Values estimated by a neural network for real and hypothetical materials (not calculations):

| crystal | symmetry | system | theory | remark | E$_{vac}$ − E$_{CBM}$ [eV] |
|---|---|---|---|---|---|
| monoclinic ordered CaTe$_{0.75}$Se$_{0.25}$(001) surface | #13 | from the bulk band edges | ML-r2SCAN+rVV10 | - | 2.77 |
| triclinic La$_3$NdHf$_4$O$_{14}$(111) surface | #1 | from the bulk band edges | ML-r2SCAN meta-GGA | 4f levels left out | 1.40 |
| triclinic C$_{12}$H$_{17}$PS(101) surface | #1 | from the bulk band edges | ML-r2SCAN+rVV10 | - | 1.68 |
| tetragonal CaHgTe$_2$(211) surface | #122 | from the bulk band edges | ML-r2SCAN+rVV10 | - | 4.07 |
| rhombohedral ZnIn$_2$SnO$_6$(11$\bar{2}$0) surface | #146 | from the bulk band edges | ML-HSE06 hybrid DFT | - | 5.49 |
| rhombohedral hafnium diselenide(0001) surface | #166 | from the bulk band edges | ML-r2SCAN+rVV10 | - | 5.19 |
| monoclinic germanium monosulfide(10$\bar{1}$) surface | #14 | from the bulk band edges | ML-HSE06 hybrid DFT | - | 3.79 |
| orthorhombic BaCaMgSbP(130) surface | #36 | from the bulk band edges | ML-HSE06 hybrid DFT | - | 2.17 |